The (40-1) surface of K2Na2CeS4 (space group C2/m) was studied in ML-r2SCAN, where its E_vac − E_VBM equals 4.3 eV. La-Si-O-N glass (cation ratio La:Si = 58:42, N/(N+O) = 0.65) was studied in ML-r²SCAN+rVV10 (remark: a learned potential made the glass), where its volumetric mass density equals 5.3 g/cm³. BeP₂O₄ (space group Cm) was studied in ML-r²SCAN+U (remark: without LO-TO splitting), where its highest optical phonon frequency at Γ equals 1149 1/cm. Within ML-r²SCAN with HSE06 band edges, the Si_V defect in Ag₂VO₂(AsO₄) (space group P1̄) (remark: further charges may be stable) is found to have an ε(-/0) − Ev of 1.3 eV. Within ML-PBEsol, Y₂IrAuBi₂ (space group P4̄m2) is found to have a ΔEf of -0.7 eV per atom. Within ML-r2SCAN, Ni₃Sn₄/InAlAs₂ (001) is found to have a γ_int of 0.9 J m⁻². Within ML-r2SCAN, Fe–Co–B glass (52 at.% Fe, 35 at.% Co and 13 at.% B) (remark: a learned potential made the glass; the modulus is about 15% above a fully relaxed glass's) is found to have a Young's modulus E of 165 GPa. Within ML-r²SCAN+rVV10, La₄BiAs₂Se (space group P2/m) is found to have an estimated band gap Eg of 0.0 eV. Within ML-r²SCAN+U, ZnNiGeO₄ (space group Imma) (300 K) is found to have a kL (no isotope scattering) of 27 W/m·K. Within ML-r2SCAN, PrEu₂O₃ (space group P3̄m1) is found to have a bulk modulus B of 114 GPa. Within ML-r2SCAN, Zn in Ag at 600 K is found to have a free energy of grain boundary segregation of -0.1 eV. Within ML-r2SCAN, Au₃SnH (space group Pm3̄m) is found to have a ΔEf of 0.1 eV per atom. Vac_Si migration in AlSi₂As (space group I4̄2d) (ion charge: 2, path: the easiest) was studied in ML-HSE06 on a learned potential's paths, where its Em equals 0.9 eV. Within ML-HSE06, ordered Ba₀.₂₅Sr₀.₂₅Ca₀.₅Te (space group P2/c) is found to have a high-frequency dielectric constant ε∞ of 5.5. In migration by the vacancy mechanism in YInSe3 (space group P3m1) (charge: 2, path: the easiest) was studied in ML-HSE06 on a learned potential's paths, where its Em equals 1.0 eV. Within ML-HSE06, Cs₂RbNa₃La₆O₁₂ (space group P1̄) is found to have an estimated band gap Eg of 4.5 eV.